A fitted model's guesses for real and hypothetical materials (not calculations)

Ca2Mg(OH)6 in P2_1/c, #14 was studied in ML-r2SCAN shifted to the HSE06 gap, where its coefficient of direct absorption for 589 nm light equals 0.0 per μm.